{"formula": "Sc2Pt2Sn intermetallic", "sg": "P4/mbm, tetragonal", "case": "(110) slab", "xc": "ML-r2SCAN", "work function φ [eV]": 4.22}
{"formula": "CrNi3 intermetallic", "sg": "Pm-3m, cubic", "case": "Cr_Ni + Ni_Cr antisite pair, charge: 0", "xc": "ML-r2SCAN", "site-exchange energy for two neighboring atoms [eV]": 0.66}
{"formula": "Hf4CN3", "sg": "Pmmm", "case": "(010) surface", "xc": "ML-r2SCAN+rVV10", "work function φ [eV]": 2.29}
{"formula": "As", "sg": "P63/mmc, hexagonal", "case": "dilute substitutional B atom", "xc": "ML-r2SCAN+rVV10", "enthalpy of solution from the pure element [eV]": 1.53}
{"formula": "amorphous Zr45Si24Hf19Ba12 oxide", "xc": "ML-r2SCAN with HSE06's shift", "remark": "a learned potential made the glass; this method failed a lab check", "estimated optical gap E_opt from Tauc extrapolation [eV]": 5.44}
{"formula": "ML gallium selenide/niobium nitride (100)", "xc": "ML-r2SCAN+rVV10 with HSE06 band edges", "remark": "this method failed a lab check", "n-type Schottky barrier [eV]": 0.38}
{"formula": "Ge69Te31 glass (at.%)", "xc": "ML-r2SCAN+rVV10", "remark": "a learned potential made the glass", "ΔE_form [eV atom⁻¹]": 0.14}
{"formula": "CuIrAl2 intermetallic", "sg": "P4/mmm, tetragonal", "case": "(102) slab", "xc": "ML-r2SCAN", "work function φ [eV]": 4.88}
{"formula": "Ac6Si23Cd", "sg": "Fm-3m, cubic", "xc": "ML-r2SCAN, quasi-harmonic to first order", "r2SCAN-calculated average linear thermal expansivity at T = 300 K [ppm/K]": 11.5}
{"formula": "CsRa2Ta3O10", "sg": "P4/mmm", "xc": "ML-HSE06", "estimated band-gap energy [eV]": 3.31}
{"formula": "zinc indium gallium oxide Zn5InGaO8", "sg": "P2/m, monoclinic", "xc": "ML-r2SCAN", "static dielectric constant": 10.5}
{"formula": "alpha-Cr", "case": "single indium impurity atom", "xc": "ML-r2SCAN", "enthalpy of solution from the pure element [eV]": 1.23}
{"formula": "Ti5IrSn3 intermetallic", "sg": "P63/mcm, hexagonal", "xc": "ML-PBEsol", "bulk elastic modulus [GPa]": 135}
{"formula": "Ba2Ag2Ga intermetallic", "sg": "C2/m, monoclinic", "case": "(101) slab", "xc": "ML-RPBE", "H adsorption energy (RPBE) [eV]": -0.32}
{"formula": "CuPd(110) on AlF3(01−12) (rhombohedral trifluoride structure)", "xc": "ML-r2SCAN+rVV10", "remark": "this method failed a lab check", "work of separation [J/m²]": 0.39}
{"formula": "cadmium fluoride (111) with a chromium antimonide (10-10) overlayer", "xc": "ML-r2SCAN+rVV10 with HSE06 band edges", "remark": "this method failed a lab check", "n-type Schottky barrier [eV]": 0.43}